Q: What does ML-r2SCAN+rVV10 with HSE06 band edges give for Pm-3m Ni3Si(100) on I4/mmm BaO2(110) (remark: this method failed a lab check)?
A: The electron barrier is 1.33 eV.

Task: estimate the ML-r2SCAN+rVV10 with HSE06 band edges result for a face-centered cubic Rh(100)/rhombohedral In5Cl9(01-12) stack, lattice match 2 (remark: this method failed a lab check).
Answer: electron barrier 1.30 eV

Q: What does ML-r2SCAN+rVV10 with HSE06 band edges give for a rutile-type RuO2(110)/cubic CuI(110) stack (remark: this method failed a lab check)?
A: The electron barrier is 1.96 eV.

Task: estimate the ML-r2SCAN+rVV10 with HSE06 band edges result for a body-centered cubic V(110)/columbite-type MgNb2O6(100) stack, lattice match 2 (remark: this method failed a lab check).
Answer: electron barrier 0.67 eV

Task: estimate the ML-r2SCAN+rVV10 with HSE06 band edges result for a hexagonal AuSn(0001)/tetragonal K2PtCl4(111) stack (remark: this method failed a lab check).
Answer: electron barrier 0.84 eV

Q: What does ML-r2SCAN+rVV10 with HSE06 band edges give for a TiSi2(021) [Cmcm]/cubic HfO2(110) stack, lattice match 2 (remark: this method failed a lab check)?
A: The electron barrier is 1.26 eV.

Task: estimate the ML-r2SCAN+rVV10 with HSE06 band edges result for Fm-3m ScSb(100) on Fd-3m Si(111) (remark: this method failed a lab check).
Answer: electron barrier 0.47 eV

Q: What does ML-r2SCAN+rVV10 with HSE06 band edges give for an inverse perovskite Ti3InN(100)/cubic ZnSe(110) stack (remark: this method failed a lab check)?
A: The electron barrier is 0.52 eV.

Q: What does ML-r2SCAN+rVV10 with HSE06 band edges give for a tetragonal MoO2(001)/λ-NdBO3(100) stack (remark: this method failed a lab check; 4f levels left out)?
A: The electron barrier is 3.03 eV.

Task: estimate the ML-r2SCAN+rVV10 with HSE06 band edges result for an orthorhombic PdGe(101)/zircon-type HfSiO4(100) stack (remark: this method failed a lab check).
Answer: electron barrier 2.87 eV

Task: estimate the ML-r2SCAN+rVV10 with HSE06 band edges result for a cubic Ir(110)/cubic CaO(100) stack (remark: this method failed a lab check).
Answer: electron barrier 2.40 eV

Task: estimate the ML-r2SCAN+rVV10 with HSE06 band edges result for P63/mmc TaS2(0001) on F-43m GaP(110), fit 2 (remark: this method failed a lab check).
Answer: electron barrier 1.65 eV

Task: estimate the ML-r2SCAN+rVV10 with HSE06 band edges result for a hexagonal Ru(10-10)/cubic Bi4Si3O12(100) stack (remark: this method failed a lab check).
Answer: electron barrier 2.47 eV

Q: What does ML-r2SCAN+rVV10 with HSE06 band edges give for a tetragonal Co2B(110)/rhombohedral NaTmS2(10-11) stack (remark: this method failed a lab check; 4f levels left out)?
A: The electron barrier is 0.93 eV.

Task: estimate the ML-r2SCAN+rVV10 with HSE06 band edges result for a rutile-type RuO2(100)/cubic C(111) stack (remark: this method failed a lab check).
Answer: electron barrier 4.29 eV

Task: estimate the ML-r2SCAN+rVV10 with HSE06 band edges result for a cubic YH2(110)/triclinic CaGe2O5(10-1) stack (remark: this method failed a lab check).
Answer: electron barrier 0.79 eV

Q: What does ML-r2SCAN+rVV10 with HSE06 band edges give for a trigonal Sc2C(01-11)/orthorhombic Rb2S5(001) stack (remark: this method failed a lab check)?
A: The electron barrier is 1.11 eV.

Q: What does ML-r2SCAN+rVV10 with HSE06 band edges give for Pm-3m SrTl(110) on I-42d SiO2(110) (remark: this method failed a lab check)?
A: The electron barrier is 2.06 eV.

Task: estimate the ML-r2SCAN+rVV10 with HSE06 band edges result for a bct In(101)/tetragonal MgF2(110) stack, lattice match 3 (remark: this method failed a lab check).
Answer: electron barrier 2.23 eV

Task: estimate the ML-r2SCAN+rVV10 with HSE06 band edges result for a CrSi2-type TaGe2(10-11)/monoclinic YTaO4(001) stack (remark: this method failed a lab check).
Answer: electron barrier 1.34 eV

Task: estimate the ML-r2SCAN+rVV10 with HSE06 band edges result for an orthorhombic IrSi(010)/orthorhombic BaZnF4(110) stack (remark: this method failed a lab check).
Answer: electron barrier 2.45 eV

Task: estimate the ML-r2SCAN+rVV10 with HSE06 band edges result for a tetragonal NbPd3(001)/orthorhombic CaZrO3(010) stack (remark: this method failed a lab check).
Answer: electron barrier 1.52 eV

Q: What does ML-r2SCAN+rVV10 with HSE06 band edges give for an orthorhombic CoGe2(111)/tetragonal BaO2(001) stack (remark: this method failed a lab check)?
A: The electron barrier is 2.55 eV.

Task: estimate the ML-r2SCAN+rVV10 with HSE06 band edges result for a hexagonal MnBi(10-10)/cubic AlSb(110) stack (remark: this method failed a lab check).
Answer: electron barrier 0.96 eV

Q: What does ML-r2SCAN+rVV10 with HSE06 band edges give for a rhombohedral Sb(0001)/tetragonal Pb2ZrTiO6(110) [perovskite (100)] stack (remark: this method failed a lab check)?
A: The electron barrier is 1.99 eV.

Task: estimate the ML-r2SCAN+rVV10 with HSE06 band edges result for a tetragonal Ir3Si(001)/tetragonal PtS(101) stack (remark: this method failed a lab check).
Answer: electron barrier 0.74 eV

Task: estimate the ML-r2SCAN+rVV10 with HSE06 band edges result for a hexagonal La(0001)/cubic TiCoSb(110) stack (remark: this method failed a lab check).
Answer: electron barrier 0.61 eV

Task: estimate the ML-r2SCAN+rVV10 with HSE06 band edges result for a face-centered cubic Pt(111)/cubic Y2O3(110) stack (remark: this method failed a lab check).
Answer: electron barrier 2.85 eV

Task: estimate the ML-r2SCAN+rVV10 with HSE06 band edges result for a cubic ScPt(110)/tetragonal CuGaTe2(103) stack (remark: this method failed a lab check).
Answer: electron barrier 0.70 eV

Q: What does ML-r2SCAN+rVV10 with HSE06 band edges give for a rhombohedral Sb(0001)/orthorhombic InS(100) stack, lattice match 3 (remark: this method failed a lab check)?
A: The electron barrier is -0.09 eV.

Q: What does ML-r2SCAN+rVV10 with HSE06 band edges give for a cubic LaNi2(100)/cubic ZnS(110) stack (remark: this method failed a lab check)?
A: The electron barrier is 1.21 eV.

Task: estimate the ML-r2SCAN+rVV10 with HSE06 band edges result for an orthorhombic CuTe(001)/rhombohedral NaLuS2(10-14) stack (remark: this method failed a lab check).
Answer: electron barrier 2.31 eV